Surrogate-model predictions for materials that may not exist (not first-principles results).

When LaAl0.25Sc0.75O3/K0.5Ag0.5NbO3 on Ba0.5Sr0.5TiO3(001) is calculated with an ML model of a dielectric-dependent hybrid+SOC (remark: this method failed a lab check), the Ev(LaAl₀.₂₅Sc₀.₇₅O₃) - Ev(K₀.₅Ag₀.₅NbO₃) is -0.41 eV.
When the K₀.₅Na₀.₅Ta₀.₇₅Sb₀.₂₅O₃/SrSnO₃ heterojunction on NdGaO₃(001) is calculated with an ML model of a dielectric-dependent hybrid+SOC (remark: this method failed a lab check), the Ev(K₀.₅Na₀.₅Ta₀.₇₅Sb₀.₂₅O₃) - Ev(SrSnO₃) is 0.12 eV.
We ran an ML model of a dielectric-dependent hybrid+SOC on PbZr0.75Ti0.25O3/Ca0.5Pb0.5ZrO3 on BaSnO3(001) (remark: this method failed a lab check) and found that its Ev(PbZr₀.₇₅Ti₀.₂₅O₃) - Ev(Ca₀.₅Pb₀.₅ZrO₃) is -0.12 eV.
When the β-Ga₁.₅In₀.₅O₃/β-Ga₁.₇₅In₀.₂₅O₃ heterojunction on β-Al₀.₂₅In₀.₂₅Ga₁.₅O₃(010) is calculated with an ML model of a dielectric-dependent hybrid+SOC (remark: this method failed a lab check), the Ev(β-In₀.₅Ga₁.₅O₃) - Ev(β-In₀.₂₅Ga₁.₇₅O₃) is 0.07 eV.
We ran an ML model of a dielectric-dependent hybrid+SOC on SrHf0.5Ti0.5O3/SrZr0.75Hf0.25O3 on LaScO3(001) (remark: this method failed a lab check) and found that its Ev(SrHf₀.₅Ti₀.₅O₃) - Ev(SrZr₀.₇₅Hf₀.₂₅O₃) is 0.40 eV.
We ran an ML model of a dielectric-dependent hybrid+SOC on the La₀.₅Y₀.₅Al₀.₇₅Sc₀.₂₅O₃/PbTi₀.₅Zr₀.₅O₃ heterojunction on SrZrO₃(001) (remark: this method failed a lab check) and found that its Ev(La₀.₅Y₀.₅Al₀.₇₅Sc₀.₂₅O₃) - Ev(PbZr₀.₅Ti₀.₅O₃) is -0.95 eV.
We ran an ML model of a dielectric-dependent hybrid+SOC on the Y₀.₅La₀.₅ScO₃/Bi₀.₅La₀.₅GaO₃ heterojunction on Sr₀.₅Pb₀.₅Hf₀.₇₅Sn₀.₂₅O₃(001) (remark: this method failed a lab check) and found that its Ev(La₀.₅Y₀.₅ScO₃) - Ev(La₀.₅Bi₀.₅GaO₃) is -0.60 eV.
We ran an ML model of a dielectric-dependent hybrid+SOC on the KTaO₃/PbHfO₃ heterojunction on NdScO₃(001) (remark: this method failed a lab check) and found that its Ev(KTaO₃) - Ev(PbHfO₃) is -0.88 eV.
When the LaIn₀.₇₅Sc₀.₂₅O₃/Ag₀.₅K₀.₅NbO₃ heterojunction on LaScO₃(001) is calculated with an ML model of a dielectric-dependent hybrid+SOC (remark: this method failed a lab check), the Ev(LaSc₀.₂₅In₀.₇₅O₃) - Ev(K₀.₅Ag₀.₅NbO₃) is -0.33 eV.
When the BiScO₃/SrSn₀.₂₅Zr₀.₇₅O₃ heterojunction on PbHfO₃(001) is calculated with an ML model of a dielectric-dependent hybrid+SOC (remark: this method failed a lab check), the Ev(BiScO₃) - Ev(SrZr₀.₇₅Sn₀.₂₅O₃) is 1.23 eV.
When the LaScO₃/Bi₀.₅La₀.₅ScO₃ heterojunction on K₀.₅Ag₀.₅NbO₃(001) is calculated with an ML model of a dielectric-dependent hybrid+SOC (remark: this method failed a lab check), the Ev(LaScO₃) - Ev(La₀.₅Bi₀.₅ScO₃) is -0.85 eV.
When the β-Ga₂O₃/β-Ga₁.₅In₀.₅O₃ heterojunction on β-Al₀.₇₅In₀.₅Ga₀.₇₅O₃(001) is calculated with an ML model of a dielectric-dependent hybrid+SOC (remark: this method failed a lab check), the Ev(β-Ga₂O₃) - Ev(β-In₀.₅Ga₁.₅O₃) is -0.03 eV.
When BaSn0.25Ti0.75O3/Ba0.5Sr0.5HfO3 on PrScO3(001) is calculated with an ML model of a dielectric-dependent hybrid+SOC (remark: this method failed a lab check), the Ev(BaSn₀.₂₅Ti₀.₇₅O₃) - Ev(Ba₀.₅Sr₀.₅HfO₃) is 0.50 eV.
When the LaLuO₃/Ba₀.₅Sr₀.₅Zr₀.₇₅Sn₀.₂₅O₃ heterojunction on GdScO₃(001) is calculated with an ML model of a dielectric-dependent hybrid+SOC (remark: this method failed a lab check), the Ev(LaLuO₃) - Ev(Ba₀.₅Sr₀.₅Zr₀.₇₅Sn₀.₂₅O₃) is 1.09 eV.
We ran an ML model of a dielectric-dependent hybrid+SOC on the PbSnO₃/Ag₀.₅Na₀.₅SbO₃ heterojunction on KTaO₃(001) (remark: this method failed a lab check) and found that its Ev(PbSnO₃) - Ev(Na₀.₅Ag₀.₅SbO₃) is -0.08 eV.
When the SrZrO₃/SrSnO₃ heterojunction on SrSnO₃(001) is calculated with an ML model of a dielectric-dependent hybrid+SOC (remark: this method failed a lab check), the Ev(SrZrO₃) - Ev(SrSnO₃) is 0.13 eV.
We ran an ML model of a dielectric-dependent hybrid+SOC on LaGa0.25Y0.75O3/Ba0.5Sr0.5Zr0.25Ti0.75O3 on LaScO3(001) (remark: this method failed a lab check) and found that its Ev(LaGa₀.₂₅Y₀.₇₅O₃) - Ev(Ba₀.₅Sr₀.₅Zr₀.₂₅Ti₀.₇₅O₃) is -0.20 eV.
We ran an ML model of a dielectric-dependent hybrid+SOC on the Pb₀.₅Ca₀.₅SnO₃/Y₀.₅La₀.₅ScO₃ heterojunction on PbZr₀.₅Hf₀.₅O₃(001) (remark: this method failed a lab check) and found that its Ev(Ca₀.₅Pb₀.₅SnO₃) - Ev(La₀.₅Y₀.₅ScO₃) is 0.61 eV.
When the SrGe₀.₂₅Sn₀.₇₅O₃/CaSnO₃ heterojunction on SrTiO₃(001) is calculated with an ML model of a dielectric-dependent hybrid+SOC (remark: this method failed a lab check), the Ev(SrSn₀.₇₅Ge₀.₂₅O₃) - Ev(CaSnO₃) is 0.22 eV.
When the β-AlGa₀.₅In₀.₅O₃/β-InGaO₃ heterojunction on β-Al₀.₅In₀.₅GaO₃(−201) is calculated with an ML model of a dielectric-dependent hybrid+SOC (remark: this method failed a lab check), the Ev(β-AlIn₀.₅Ga₀.₅O₃) - Ev(β-InGaO₃) is -0.32 eV.
We ran an ML model of a dielectric-dependent hybrid+SOC on LaSc0.5Y0.5O3/Ba0.5Sr0.5Hf0.25Ti0.75O3 on CaZrO3(001) (remark: this method failed a lab check) and found that its Ev(LaSc₀.₅Y₀.₅O₃) - Ev(Ba₀.₅Sr₀.₅Hf₀.₂₅Ti₀.₇₅O₃) is -0.14 eV.
When BiScO3/AgTa0.25Nb0.75O3 on BaSnO3(001) is calculated with an ML model of a dielectric-dependent hybrid+SOC (remark: this method failed a lab check), the Ev(BiScO₃) - Ev(AgTa₀.₂₅Nb₀.₇₅O₃) is -0.06 eV.
We ran an ML model of a dielectric-dependent hybrid+SOC on the β-Al₀.₅In₀.₂₅Ga₁.₂₅O₃/β-In₀.₂₅Al₀.₇₅GaO₃ heterojunction on β-Ga₂O₃(010) (remark: this method failed a lab check) and found that its Ev(β-Al₀.₅In₀.₂₅Ga₁.₂₅O₃) - Ev(β-Al₀.₇₅In₀.₂₅GaO₃) is 0.08 eV.
When the β-Ga₁.₅In₀.₅O₃/β-Al₀.₅In₀.₂₅Ga₁.₂₅O₃ heterojunction on β-In₀.₂₅Ga₁.₇₅O₃(010) is calculated with an ML model of a dielectric-dependent hybrid+SOC (remark: this method failed a lab check), the Ev(β-In₀.₅Ga₁.₅O₃) - Ev(β-Al₀.₅In₀.₂₅Ga₁.₂₅O₃) is -0.07 eV.